Rough figures, taken from calculations and perturbed at random

- monoclinic ZrO2, Ge_Zr-Nb_Zr pair: approximate HSE06 binding energy (positive if they attract) (Ge_Zr(+1) + Nb_Zr(+1) → Ge_Zr–Nb_Zr(+2)) -0.12 eV
- zinc-blende GaAs, substitutional Zn on the Ga site directly beside the Zn_Ga substitutional defect: approximate HSE06 binding energy (positive if they attract) (between neutral defects) 0.15 eV
- theta-Al2O3 [C2/m], complex of magnesium substituting for aluminum and nitrogen substituting for oxygen: approximate HSE06 energy gain upon Mg_Al(-1) + N_O(+2) → Mg_Al–N_O(+1) 1.5 eV
- β-Ga2O3, Hf on Ga's site next to Ti on Ga's site: approximate HSE06 neutral-state association energy 0.07 eV